{"compound": "TlVO(SO4)2", "space_group": "P2_12_12_1", "system": "Ge substituting for vanadium, growth conditions most conducive to defect formation", "method": "ML-r2SCAN with HSE06 band edges", "remark": "further charges may be stable", "formation energy with the Fermi level at midgap [eV]": 2.17}
{"compound": "BaCaSi", "space_group": "Pnma", "system": "Ba on Ca's site, in the growth that favours it most", "method": "ML-r2SCAN with HSE06 band edges", "remark": "further charges may be stable", "formation energy with the Fermi level at midgap [eV]": 0.26}
{"compound": "BaGe5W3O20", "space_group": "C2", "system": "Ba-site vacancy, growth conditions most conducive to defect formation", "method": "ML-r2SCAN with HSE06 band edges", "remark": "further charges may be stable", "formation energy with the Fermi level at midgap [eV]": 2.95}
{"compound": "N2O (nitrous oxide)", "space_group": "Pnma", "system": "Mg in an interstitial position", "method": "an ML model of the study of a defect (r2SCAN+rVV10, against HSE06's band edges)", "remark": "further charges may be stable", "E_form (mid-gap Fermi level, growth conditions favoring the defect) [eV]": 4.54}